According to ML-r2SCAN, the InAlAs$_2$(001)/Sr interface has an interface energy of -2.55 J/m². According to ML-r2SCAN, TiPt3 on Ga2AsSb(001) has an interface energy of 0.59 J/m².